Estimated by a model fitted to DFT

3C-SiC, P occupying one Si site immediately neighbouring Cl on the C sublattice | surrogate HSE06 | binding energy for all-neutral constituents: 0.87 eV